orthorhombic Cu3ScTe3 in Imm2
functional: ML-r2SCAN+rVV10
density: 6.32 g/cm³